Estimated by a model fitted to DFT

## alpha-aluminium oxide [R3̄c, no. 167], Fe–O complex (Fe_Al–Oᵢ)
ML-estimated hybrid DFT (HSE06) results
Eb (positive = bound) for Fermi level at the valence band maximum: -0.64 eV

## elemental silicon-I, vacancy–Mn complex (V_Si–Mnᵢ)
surrogate hybrid DFT (HSE06) results
Eb (positive = bound) for V_Si[−] + Mnᵢ[0] -> (V_Si-Mnᵢ)[−]: 2.93 eV

## germanium-I, F–Si complex (FGe–SiGe)
estimated hybrid DFT (HSE06) results
Eb (positive = bound) for Fermi level at the valence band maximum: 0.19 eV

## zinc-blende ZnS, Ag–N complex (Ag_Zn–Nᵢ)
ML-hybrid DFT (HSE06) results
Eb (positive = bound) for Ag_Zn[0] + Nᵢ[+] -> (Ag_Zn-Nᵢ)[+]: 0.92 eV

## rutile tin(IV) oxide, Mg–Mg complex (MgSn–MgSn)
ML-hybrid DFT (HSE06) results
Eb (positive = bound) for neutral pair from neutral constituents: 1.73 eV

## cubic calcium difluoride, Ga–Mo complex (GaCa–MoCa)
ML-predicted hybrid DFT (HSE06) results
Eb (positive = bound) for Ga_Ca[−] + Mo_Ca[2−] -> (Ga_Ca-Mo_Ca)[3−]: 0.49 eV

## hexagonal lanthanum(III) oxide [P3̄m1, no. 164], C–F complex (CLa–FO)
estimated hybrid DFT (HSE06) results
Eb (positive = bound) for C_La[5−] + F_O[−] -> (C_La-F_O)[6−]: 1.08 eV

## baddeleyite (zirconium oxide), Ba–In complex (BaZr–InZr)
ML-hybrid DFT (HSE06) results
Eb (positive = bound) for Fermi level at the host's own trapped hole's level: 0.14 eV

## anatase (titanium(IV) oxide), C–Na complex (C_O–Naᵢ)
ML-hybrid DFT (HSE06) results
Eb (positive = bound) for C_O[4+] + Naᵢ[+] -> (C_O-Naᵢ)[5+]: -0.23 eV

## hafnon (hafnium(IV) silicate), Al–Y complex (AlHf–YHf)
ML-estimated hybrid DFT (HSE06) results
Eb (positive = bound) for Al_Hf[+] + Y_Hf[0] -> (Al_Hf-Y_Hf)[+]: 0.74 eV

## α-quartz SiO2 [P3221], Ge on Si's site next to Sr on Si's site
estimated hybrid DFT (HSE06) results
Eb (positive = bound) for neutral pair from neutral constituents: 0.48 eV

## β-trisilicon tetranitride [P6₃/m, no. 176], Lu–O complex (LuSi–ON)
surrogate hybrid DFT (HSE06) results
Eb (positive = bound) for Lu_Si[−] + O_N[+] -> (Lu_Si-O_N)[0]: 1.82 eV